a NbReB(001) slab in I4/mmm was studied in ML-RPBE, where its CO adsorption energy (RPBE) equals -2.2 eV.
Within ML-HSE06 with spin–orbit coupling, In0.5Al0.5P/MgS on GaAs(001) (remark: this method failed a lab check) is found to have a ΔE_v (In0.5Al0.5P relative to MgS) of 1.9 eV.
Within ML-r2SCAN with HSE06's shift, amorphous Al85Ti8Ta7 oxide (remark: a learned potential made the glass; this method failed a lab check) is found to have an estimated Tauc band gap of 4.4 eV.
Within ML-HSE06, Rb3Tl3TiO8 in R-3m is found to have an estimated electronic band gap of 2.3 eV.